| formula | space group | case | theory | remark | result |
|---|---|---|---|---|---|
| tetragonal SnZr15O32 | P-4m2, no. 115 | - | ML-r²SCANh | - | estimated bandgap 5.22 eV |
| film of MoTe2(001) [P21/m] on Ca2Ge(100) [Pnma] | - | - | ML-r²SCAN+rVV10 with HSE06 band edges | this method failed a lab check | n-type Schottky barrier 0.80 eV |
| monoclinic HgBa2O2Cl2 | C2/m, no. 12 | - | ML-HSEsol | - | static k value 9.5 |
| rhombohedral Al5Mn15Te6Se18 | R-3m, no. 166 | - | ML-HSE06+D3 | - | estimated bandgap 0.93 eV |
| Hf0.6Zn0.4O0.97N0.42 in contact with WSe2 monolayer | - | - | ML-r²SCAN with hybrid band edges | a learned potential made the glass; this method failed a lab check | Ec(Hf0.6Zn0.4O0.97N0.42) - Ec(WSe2) 1.25 eV |
| orthorhombic TaY3S7 | Cmcm, no. 63 | - | ML-HSE06 | - | high-frequency dielectric constant 7.73 |
| Bi(0001)–FeB-structured TiSi(110) interface | - | - | ML-r²SCAN+rVV10 | this method failed a lab check | separation work 0.83 J m⁻² |
| Ba(110)–Sc-terminated aluminium diboride-structured ScB2(0001) interface | - | - | ML-r²SCAN+rVV10 | this method failed a lab check | separation work 1.33 J m⁻² |
| monoclinic NbLi5O5(0 0 1) surface | C2/m, no. 12 | from the bulk band edges | ML-HSE06 | - | IP 5.27 eV |
| MoTe2(0001) [P63/mmc]/Cu2WS4(001) [I-42m] stack | - | - | ML-r²SCAN+rVV10 with HSE06 band edges | - | Ev(MoTe2) - Ev(Cu2WS4) 1.20 eV |
| tetragonal Al2HoAg3Se6 | I-4, no. 82 | neutral silver vacancy (V_{Ag}), Ag-rich chemical potentials | ML-r2SCAN | - | energy of formation 0.75 eV |
| monoclinic Ag2SiS3 | P21/c, no. 14 | - | ML-r2SCAN | - | formation energy from the elements -0.47 eV atom⁻¹ |